Estimates, from a fitted model

ML-estimated polycrystalline Young's modulus [GPa]
HfTa$_4$N$_5$: 480
MgNiPt: 160
MgGe$_3$ (Pm$\bar{3}$m): 80
Ba$_{0.92}$Pt$_4$Sb$_{6.43}$Sn$_{5.57}$: 110
Ta$_{0.13}$Fe$_{0.87}$: 230
HfNbGa: 190
V$_3$BiO$_9$: 77
Ho$_3$Fe$_3$Si$_4$Ni$_6$: 170